Machine-learning estimates, not calculations

Calculations on the nearest-neighbour configuration of substitutional In on the Sn site and the Co_i defect in rutile SnO2 with ML-predicted HSE06 (remark: shallow levels aren't counted) yield a +2/+1 thermodynamic level (from VBM) of 0.84 eV.

With ML-HSE06, we obtain for vanadium in an interstitial position neighboring Ca at the Al position in α-Al<sub>2</sub>O<sub>3</sub> (remark: shallow levels aren't counted) an ε(0/-1) − E<sub>v</sub> of 6.61 eV.

With ML-estimated HSE06, we obtain for a complex of a Be_Si substitution and a copper interstitial in 4H-SiC (remark: shallow levels aren't counted) a ε(0/-1) referenced to the valence band edge of 0.54 eV.

With ML-predicted HSE06, we obtain for the first-neighbour pair formed by K at an interstitial site and substitutional Ta on the Al site in cubic AlAs (remark: shallow levels aren't counted) a +2/+1 thermodynamic level (from VBM) of 0.93 eV.

Calculations on substitutional Ba on the Hf site paired with Be occupying one Hf site at nearest-neighbour distance in monoclinic HfO2 with surrogate HSE06 (remark: shallow levels aren't counted) yield a -2/-3 level, VBM-referenced of 2.67 eV.

With ML-estimated HSE06, we obtain for As on O's site next to Zn on Ga's site in β-Ga2O3 (remark: shallow levels aren't counted) a +2/0 charge-state transition energy above the VBM of 2.25 eV.

With ML-predicted HSE06, we obtain for Be on Mo's site next to Sc on Mo's site in bulk 2H-MoS2 (remark: shallow levels aren't counted) a E(-1/-2) − E_VBM of 0.57 eV.

Calculations on a complex of substitutional B on the Ti sublattice and Na replacing a Ti atom in rutile TiO2 with ML-HSE06 (remark: shallow levels aren't counted) yield a ε(-1/-2) above the valence band maximum of 0.68 eV.